According to ML-DFT (r2SCAN), Hf₃Co₂Ga₃ (P-62m, no. 189) has a formation enthalpy with spin-orbit coupling of -0.4 eV atom⁻¹.
At the ML-DFT (r2SCAN) level, ZrRhMn₂ (Cmcm, no. 63) shows a root-mean-square Fermi velocity of 2.7 ×10⁵ m/s.
According to ML-DFT (r2SCAN), Zr₂AlIn₉SnPd₂ (P4/mmm, no. 123) has a lowest unscreened intraband plasma energy over electric-field directions of 3.1 eV.
According to ML-r2SCAN+rVV10, CaGa₂C₃ (P2₁/c, no. 14) has a volume per atom of 14 Å³/atom.